single-layer Bi₂Te₃/Zr(101̄0) was studied in ML-r2SCAN+rVV10 with HSE06 band edges (remark: this method failed a lab check), where its n-type Schottky barrier equals -0.5 eV.
Within ML-r²SCAN, a (3 3 1)-oriented surface of AgPtSb (No. 216) is found to have an E_surf of 0.7 J/m2.
RaGeO₃ (No. 221) was studied in ML-GW (G0W0 from r2SCAN), where its estimated band gap E_g equals 1.3 eV.
Ca₂GdRuO₆ (No. 7) was studied in ML-r²SCAN, where its bulk modulus K equals 144 GPa.